Neural-network predictions

With ML-r²SCAN, we obtain for Cu2HgGeS4 (Pmn21) (at 300 K) an isotope-pure lattice thermal conductivity (LTC) of 1.71 W/m·K.

Calculations on a-Ga₀.₂Si₀.₀₇Sb₀.₄₁S₀.₃₂ with ML-r2SCAN+D3 (remark: a learned potential made the glass) yield a predicted electronic band gap ignoring tail states of 1.33 eV.